Machine-learning estimates, not calculations

ε-ZnO2H2 (001)/rhombohedral ScBO3 (10-14) stack by ML-estimated r2SCAN+rVV10 → interface separation energy 1.4 J/m^2
hexagonal SrAg5 (0001)/cubic TiW (111) [bcc (111)] stack by ML-estimated r2SCAN+rVV10 → interface separation energy 2.8 J/m^2
orthorhombic TiGe2 (111)/hexagonal NbSe2 (0001) stack by ML-estimated r2SCAN+rVV10 → interface separation energy 0.6 J/m^2
I-42m V3S(100) on F-43m GaP(110) by ML-estimated r2SCAN+rVV10 (remark: this method failed a lab check: work of separation) → interface separation energy 2.3 J/m^2
cubic HoTe (100)/hexagonal BaAg5 (0001) stack by ML-estimated r2SCAN+rVV10 → interface separation energy 1.3 J/m^2
Cu3Au (111) deposited on Li3PO4 (010) by ML-estimated r2SCAN+rVV10 (remark: this method failed a lab check: a work of adhesion's change between two substrates) → work of interfacial separation per unit area 0.5 J/m^2
P6/mmm YB2(10-11) on Pm-3m LaSn3(110) by ML-estimated r2SCAN+rVV10 → interface separation energy 2.2 J/m^2
L12 VRh3 (100)/orthorhombic K2Se3 (010) stack by ML-estimated r2SCAN+rVV10 (remark: this method failed a lab check: work of separation) → interface separation energy 2.9 J/m^2
rhombohedral Bi2GeTe4 (0001)/tetragonal CsAgO (110) stack by ML-estimated r2SCAN+rVV10 → interface separation energy 0.3 J/m^2
cubic ScSb (100)/cubic LaS (100) stack by ML-estimated r2SCAN+rVV10 → interface separation energy 1.5 J/m^2
L10 NbIr (101)/cubic CsCl (110) stack by ML-estimated r2SCAN+rVV10 (remark: this method failed a lab check: work of separation) → interface separation energy 0.7 J/m^2
rhombohedral Ti5Al2C3 (0001)/bcc Cr (111) stack by ML-estimated r2SCAN+rVV10 → interface separation energy 3.4 J/m^2
trigonal Ti3O (0001)/tetragonal TaMoN (001) stack by ML-estimated r2SCAN+rVV10 → interface separation energy 3.4 J/m^2
cubic LiBr (100)/spinel ZnRh2O4 (100) stack by ML-estimated r2SCAN+rVV10 → interface separation energy 0.8 J/m^2
Ba(110) on KCl(110) (rock salt structure) by ML-estimated r2SCAN+rVV10 (remark: this method failed a lab check: a work of adhesion's change between two substrates) → work of interfacial separation per unit area 0.4 J/m^2
L12 ScRh3 (111)/rhombohedral HgIn (01-12) stack by ML-estimated r2SCAN+rVV10 → interface separation energy 2.7 J/m^2
cubic Sr3SnO (110)/C15 MgCu2 (110) stack by ML-estimated r2SCAN+rVV10 → interface separation energy 1.6 J/m^2
V (110) deposited on C49-structured TiSi2 (001) by ML-estimated r2SCAN+rVV10 (remark: this method has passed no lab check, and failed one on pairs that react) → work of interfacial separation per unit area 4.2 J/m^2
hexagonal BeO (11-20)/cubic Li3Sb (110) stack by ML-estimated r2SCAN+rVV10 → interface separation energy 0.5 J/m^2
Cu(111) on N-ended Ti3AlN(111) (antiperovskite structure) by ML-estimated r2SCAN+rVV10 (remark: this method has passed no lab check, and failed one on pairs that react) → work of interfacial separation per unit area 2.6 J/m^2
cubic VN (100)/orthorhombic Hf3AlN (021) stack by ML-estimated r2SCAN+rVV10 → interface separation energy 3.4 J/m^2
bcc W (100)/tetragonal SnF4 (001) stack by ML-estimated r2SCAN+rVV10 (remark: this method failed a lab check: work of separation) → interface separation energy 2.3 J/m^2
Pb (001) deposited on Ca-terminated CaZrO3 (010) by ML-estimated r2SCAN+rVV10 (remark: this method failed a lab check: a work of adhesion's change between two substrates) → work of interfacial separation per unit area 0.6 J/m^2
cubic C (111)/orthorhombic SiSe2 (100) stack by ML-estimated r2SCAN+rVV10 → interface separation energy 1.3 J/m^2
trigonal Li2CeP2 (10-11)/tetragonal BaMoO4 (001) stack by ML-estimated r2SCAN+rVV10 → interface separation energy 0.6 J/m^2
Fd-3m ZrW2(100) on P-4m2 Ga2AsP(112) [zincblende (110)] by ML-estimated r2SCAN+rVV10 (remark: this method failed a lab check: work of separation) → interface separation energy 3.4 J/m^2
Ir(111) on LaInO3(001) (orthorhombic perovskite structure) by ML-estimated r2SCAN+rVV10 (remark: this method failed a lab check: a work of adhesion's change between two substrates) → work of interfacial separation per unit area 1.9 J/m^2
rhombohedral KDyS2 (0001)/tetragonal Sr4P2O (110) stack by ML-estimated r2SCAN+rVV10 → interface separation energy 0.8 J/m^2
Im-3m W(111) on P-31c Ti3O(0001) by ML-estimated r2SCAN+rVV10 → interface separation energy 5.2 J/m^2
Pt (111) deposited on Ti-terminated TiB2 (0001) by ML-estimated r2SCAN+rVV10 (remark: this method has passed no lab check, and failed one on pairs that react) → work of interfacial separation per unit area 6.4 J/m^2
P63/mmc TiSe(10-10) on Fm-3m Pt(111) by ML-estimated r2SCAN+rVV10 → interface separation energy 2.9 J/m^2
cubic BP (110)/tetragonal PdS (101) stack by ML-estimated r2SCAN+rVV10 → interface separation energy 1.5 J/m^2